Output of a DFT surrogate for known or invented materials (not simulated directly)

Within ML-DFT (r2SCAN), Ba$_3$Li$_3$In$_4$AgTe$_4$S$_6$ (space group P$\bar{1}$) is found to have a K$_0$ of 33.4 GPa. amorphous silicon magnesium titanium oxide (Mg/(Si+Mg+Ti) = 0.4, Ti/(Si+Mg+Ti) = 0.14) was studied in ML-r2SCAN+rVV10 (remark: a learned potential made the glass), where its mass density ρ$_m$ equals 2.87 g/cm3.